In place of calculations or measurements, all entries below give a machine-learned model's estimate of what the named method would yield. Some random noise has been added.

Within the ML-predicted r2SCAN approximation, the interfacial work of separation (both surfaces relaxed, impurity retained by the one that binds it more strongly) for the NiAl (110)/α-MoB-type WB (112) interface with carbon at an areal density of 2.6 nm^-2 (remark: not checked against measurements) takes the value 2.75 J/m².
The ML-predicted r2SCAN+rVV10 work of separation for rutile-type IrO2 (101) covered first with a sheet density of 1.1e15 sulfur atoms per cm² and then with Cu3Au (111) (remark: this method has passed no lab check, and failed one on pairs that react) is 1.1 J/m².
Method: ML-predicted r2SCAN+rVV10; property: work of separation (relaxed separated slabs minus the joined interface, per unit area, with the impurity on its preferred side); structure: an overlayer of Ag (001) on In2O3 (0001) (corundum type) with an amount of hydrogen equivalent to 0.40 ML at the buried interface (remark: this method failed a lab check: a work of adhesion's change between two substrates); value: 0.5 J/m².
Method: ML-predicted r2SCAN+rVV10; property: relaxed separation energy per unit area; structure: an overlayer of Pt (001) on O-terminated delafossite-type PdCoO2 (0001) with 1.3e15 carbon atoms per square centimetre at the buried interface (remark: this method has passed no lab check, and failed one on pairs that react); value: about 1.7 J/m².
Based on ML-predicted r2SCAN+rVV10, the work of separation for the Ir (001)/zircon-type YVO4 (100) stack with an amount of chlorine equivalent to 1 ML between the layers (remark: this method failed a lab check: a work of adhesion's change between two substrates) is estimated at about 0.7 J/m².
Based on ML-predicted r2SCAN+rVV10, the work of separation for In (101) deposited over a sheet density of 6.2e14 hydrogen atoms per cm² on rock salt-type VC (110) (remark: this method has passed no lab check, and failed one on pairs that react) is estimated at 1.34 J/m².
The short answer is that the ML-predicted r2SCAN work of separation for Al (001) on rock salt-type VN (001) with oxygen at 2/3 monolayer coverage between them (remark: not checked against measurements) is 0.53 J/m².
The ML-predicted r2SCAN result for the relaxed film-substrate work of separation of the interface between Sn (100) and rock salt-type NbC (001) containing hydrogen at 10.9 atoms per nm² (remark: not checked against measurements) is about 0.5 J/m².
Density functional theory with ML-predicted r2SCAN puts the separation energy per unit area (after relaxation, impurity kept on the side that minimizes the energy) for TiAl (101) in contact with HfO2 (210) (polar orthorhombic hafnia type) across an interface containing 0.81 ML of manganese (remark: not checked against measurements) at 1.8 J/m².
Based on ML-predicted r2SCAN, the interfacial work of separation for V (110)/fluorite-type NiSi2 (110) with manganese at a dose of 3.7e14 cm^-2 between film and substrate (remark: not checked against measurements) is estimated at 4.0 J/m².
